Output of a DFT surrogate for materials that may not exist:

Li$_{2}$SrPdO$_{4}$ [No. 121]; ML-HSE; predicted E$_{g}$ 2.13 eV
C2/m NbSb2(20-1) on F-43m InP(110); ML-r2SCAN+rVV10 (remark: this method failed a lab check); interfacial work of separation 0.84 J m⁻²
SrZrTi$_{8}$Si$_{2}$ [No. 225]; ML-r2SCAN, quasi-harmonic to first order; r2SCAN-calculated average linear thermal expansivity at T = 300 K 8.6 ×10⁻⁶ K⁻¹
amorphous Ta61Nb29Y10 oxide; ML-r²SCAN (remark: a learned potential made the glass); static relative permittivity 19.8